Estimated by a model fitted to DFT

Compound; Functional; Work of separation W_sep [J/m²]
ScB2 (10-11) (P6/mmm)/ZrB12 (111) (Fm-3m) interface; ML-estimated r2SCAN+rVV10; 4.3